# A fitted model's guesses for real and hypothetical materials (not calculations)

We ran ML-r²SCAN+U on MgFeO(AsO4) [P212121] and found that its average electron effective mass is 13.3 m₀.
When NaNbO3 [R-3c] is calculated with ML-r²SCAN+rVV10, the average electron effective mass is 0.56 m₀.
We ran ML-DFT (r2SCAN) on AsH₅K₂O [I4mm] and found that its average electron effective mass is 0.48 m₀.
We ran ML-r²SCAN+rVV10 on Br₆Cs₂KLa [P2₁/c] and found that its average electron effective mass is 33 m₀.
We ran ML-r²SCAN+rVV10 on LiVO₂(IO₃)₂·H₂O [P2₁] and found that its average electron effective mass is 5.6 m₀.
We ran ML-r²SCAN+rVV10 on C36H30Ge2O2 [P-1] and found that its average electron effective mass is 5.0 m₀.
When CsPrTe₃Zn [Cmcm] is calculated with ML-r²SCAN+rVV10, the average electron effective mass is 0.52 m₀.
When H₄K₆O [Cmcm] is calculated with ML-DFT (r2SCAN), the average electron effective mass is 0.87 m₀.
When MgZn7Te8 [F-43m] is calculated with ML-r²SCAN+rVV10, the average electron effective mass is 0.130 m₀.
We ran ML-DFT (r2SCAN) on O₇P₂Se [Pa3̄] and found that its average electron effective mass is 1.62 m₀.
We ran ML-r²SCAN+U on O₈V₃Zn₂ [P31c] and found that its average electron effective mass is 5.8 m₀.
We ran ML-DFT (r2SCAN) on N₁₂Si₆Ti₂Zr [R3m] and found that its average electron effective mass is 1.53 m₀.